However they are worded, all statements below give machine-learned estimates of the named method's results, not calculations or measurements. Some random noise has been added.

Based on ML-estimated HSE06, the pairing energy (isolated neutral defects minus neutral pair, positive if bound) for the first-neighbour pair formed by one B atom in an interstitial position and the Br-on-N substitution in BN (P63/mmc) is estimated at 5.4 eV.
Note on a single Nb interstitial at the interface of Pd on Si(111) (remark: an idealized interface): interfacial segregation energy with ML-estimated r2SCAN is -2.10 eV.
Entry for Yb3Ge5 on Si(111) with substitutional B on the Si site at the interface (remark: an idealized interface): ML-estimated r2SCAN minimum segregation energy (interface minus semiconductor interior, at the most favourable site) = about -0.7 eV.
Question: For the first-neighbour pair formed by Ag at a site normally held by Ti and the Zr_Ti substitutional defect in SrTiO3 (I4/mcm), what is the pair stabilization energy (energy saved by combining two neutral defects into a neutral complex) in ML-estimated HSE06? Answer: about 0.43 eV.
Within ML-estimated HSE06, the neutral-pair binding energy (positive when the pair is more stable than its separate neutral parts) for the first-neighbour pair formed by one Mo atom in place of a host La atom and substitutional Au on the La site in La2O3 comes to 1.44 eV.
Q: What is the ML-estimated HSE06 interstitial trapping energy (energy before capture minus energy after, neutral charge states throughout) for the dopant-decorated vacancy N2V in Si with an interstitial C atom attached? A: 2.34 eV.
With ML-estimated r2SCAN+rVV10, the separation energy per unit area (after relaxation, impurity kept on the side that minimizes the energy) for the TiAl(101)/polar orthorhombic hafnia-type ZrO2(210) junction incorporating Mn impurities at 7.8e14 cm⁻² (remark: this method failed a lab check: a work of adhesion's change between two substrates) is 1.9 J/m².
ML-estimated HSE06 neutral complex binding energy for the Cr_i defect with the Li_i defect as its nearest neighbour in SiGe: about 0.70 eV.
We report the ML-estimated r2SCAN dopant segregation energy (best interface site relative to the semiconductor interior, negative if the interface is preferred) for the Nb interstitial sitting between the PdGe (MnP type) film and the Si(111) surface (remark: an idealized interface) as -1.58 eV.
At the ML-estimated r2SCAN level, the minimum segregation energy (interface minus semiconductor interior, at the most favourable site) for the S-on-Si substitution at the Si(001) face beneath a layer of CuTe (remark: an idealized interface) is -1.42 eV.
[ML-estimated HSE06] The binding energy (neutral pair relative to its separate neutral parts, positive if bound) for P substituting for O with Si at a site normally held by O as its nearest neighbour in Al2O3 (R-3c) is 2.33 eV.
The table lists the ML-estimated r2SCAN relaxed work of separation (cost per unit area of detaching the film, with the impurity on the more favourable face) for calcium hexaboride-type LaB6(111) covered first with B at 4.00 monolayer coverage and then with K(110) (remark: not checked against measurements) as about 1.40 J/m².
The pair dissociation energy (energy needed to split the neutral pair into isolated neutral defects) obtained with ML-estimated HSE06 for Cl on the S sublattice immediately neighbouring an extra Ni atom on the monolayer in monolayer WS2 is 1.9 eV.
Entry for substitutional Bi on the Si site located at the Si(110)/Ti boundary (remark: an idealized interface): ML-estimated r2SCAN segregation energy (minimum dopant energy over interface sites minus its energy within the semiconductor) = -1.2 eV.
The predicted defect binding energy (pair and separate parts all uncharged, positive means bound) for the Se_Ge substitutional defect as a nearest neighbour of Ga substituting for Ge in germanium, using ML-estimated HSE06, is 2.0 eV.
Note that the ML-estimated r2SCAN segregation energy (best interface site versus semiconductor bulk, negative values favour pile-up) for interstitial F at the amorphous Ga0.7La0.3O1.5/Si(001) interface (remark: an idealized interface; a learned potential made the glass) is -1.6 eV.
If ML-estimated r2SCAN is used for a single In atom replacing Si at the interface that Si(001) forms with Cr (remark: an idealized interface), the resulting dopant segregation energy (best interface site relative to the semiconductor interior, negative if the interface is preferred) is -1.1 eV.
Within the ML-estimated HSE06 approximation, the capture energy (drop in energy on adding one neutral interstitial to the neutral cluster) for an interstitial Ag atom added to a cluster of three Zn substituted next to a vacancy in Ge takes the value about 3.0 eV.
